Approximate values: calculated results with some random noise added.

Within the approximate HSE06 approximation, the transition level above valence band (+1/0) for Mg on Al's site next to interstitial H in θ-Al2O3 (C2/m) takes the value 0.6 eV.
For the C–S complex (C_N–S_N) in hexagonal gallium mononitride, we find the approximate r²SCAN transition level above valence band (+1/0) to be -0.17 eV.
Applied to a vacancy of Hf next to interstitial H in HfSiO4 (I41/amd), approximate r²SCAN gives the transition level above valence band (-1/-3) as about 1.34 eV.
For the Ge–Sn complex (Ge_Ga–Sn_Ga) in wurtzite gallium mononitride (P63mc) (remark: at or just beyond a band edge in HSE06), we find the approximate HSE06 transition level above valence band (+2/0) to be 3.52 eV.
The approximate r²SCAN result for the transition level above valence band (+1/0) of a missing C atom (v_C) in 4H-carborundum is 1.57 eV.
